Estimates for ideal, clean interfaces

- Fm-3m LaN(100) on Cmcm Ta3N5(110): surrogate r2SCAN+rVV10 W_sep 1.4 J m-2
- Pm-3m TmIn3(110) on R-3m KLaO2(0001): surrogate r2SCAN+rVV10 (remark: this method failed a lab check: work of separation) W_sep 0.4 J m-2
- scandium tantalate (110)/zinc telluride (110): surrogate r2SCAN+rVV10 W_sep 0.4 J m-2
- P6/mmm YSi2(10-11) on P4/mmm MnGa(001): surrogate r2SCAN+rVV10 W_sep 2.9 J m-2
- nickel germanide (001)/scandium monoselenide (100): surrogate r2SCAN+rVV10 W_sep 1.5 J m-2
- lanthanum gallate (100)/lithium sulfide (110): surrogate r2SCAN+rVV10 W_sep 1.5 J m-2
- trinickel silicide (110)/TmAu(110): surrogate r2SCAN+rVV10 W_sep 3.9 J m-2
- nickel(111)/tetragonal zirconia(101): surrogate r2SCAN+rVV10 (remark: this method failed a lab check: work of separation) W_sep 1.5 J m-2